Estimates from a network trained on simulations for real and hypothetical materials (not simulated directly).

ML-r²SCAN run on Ag2AuMgAl in P21/m finished: T_lum (film thickness 10 nm) = 23 %
ML-r²SCAN run on Ti2Am2O5Se2 in I4/mmm finished: T_lum (film thickness 10 nm) = 75 %
ML-r²SCAN run on Rh3Tm2Ge in R-3m finished: T_lum (film thickness 10 nm) = 20 %
ML-r²SCAN run on La3SiGa10 in Pmmm finished: T_lum (film thickness 10 nm) = 18 %
ML-r²SCAN run on Nb2Fe5Mo in Pbam finished: T_lum (film thickness 10 nm) = 14 %
ML-r²SCAN run on Cu5Ir3 in P2/m finished: T_lum (film thickness 10 nm) = 17 %
ML-r²SCAN run on Pd6HgEu2 in P-3m1 finished: T_lum (film thickness 10 nm) = 26 %
ML-r²SCAN run on Ag4MgFe5 in Cmce finished: T_lum (film thickness 10 nm) = 31 %
ML-r²SCAN run on MgAl in R-3m finished: T_lum (film thickness 10 nm) = 12 %
ML-r²SCAN run on Co7Mg6SrSi2Ge3 in C2/m finished: T_lum (film thickness 10 nm) = 31 %
ML-r²SCAN run on As5Cu2Ge in Pbam finished: T_lum (film thickness 10 nm) = 25 %
ML-r²SCAN run on Mo6CaO8 in R-3 finished: T_lum (film thickness 10 nm) = 37 %
ML-r²SCAN run on Pt2CuCo12Y7Sm3 in Amm2 finished: T_lum (film thickness 10 nm) = 21 %
ML-r²SCAN run on ordered VGa0.75Al0.25 in Pmn2_1 finished: T_lum (film thickness 10 nm) = 20 %
ML-r²SCAN run on InSc6Si2 in Immm finished: T_lum (film thickness 10 nm) = 29 %
ML-r²SCAN run on AlHfCa2 in P4/mmm finished: T_lum (film thickness 10 nm) = 33 %
ML-r²SCAN run on Zn6CuRh in Pmm2 finished: T_lum (film thickness 10 nm) = 29 %
ML-r²SCAN run on ScMgLaBa in P4/mmm finished: T_lum (film thickness 10 nm) = 32 %
ML-r²SCAN run on Ti4AlSiTa2 in P-6m2 finished: T_lum (film thickness 10 nm) = 21 %
ML-r²SCAN run on Ga3Ac2Ba2 in I2_13 finished: T_lum (film thickness 10 nm) = 25 %
ML-r²SCAN run on Ca4AuGe3 in Pmm2 finished: T_lum (film thickness 10 nm) = 33 %
ML-r²SCAN run on Ga3AuPd2Mg3 in P-62m finished: T_lum (film thickness 10 nm) = 27 %
ML-r²SCAN run on Ti2IrSi2 in P4/mbm finished: T_lum (film thickness 10 nm) = 20 %
ML-r²SCAN run on PdPtHfZn in F-43m finished: T_lum (film thickness 10 nm) = 57 %